Calculated results with some random noise added

- m-HfO₂, indium–sulfur complex (In_Hf–S_O): approximate HSE06 (remark: In_Hf–S_O(+7) may not be converged; the host may rearrange around In_Hf(+1); the host may rearrange around S_O(+6); S_O(+6) may not be converged; a level of In_Hf–S_O may be missing) association energy for In_Hf⁺ + S_O⁶⁺ -> (In_Hf-S_O)⁷⁺ (isolated defects minus complex) 2.16 eV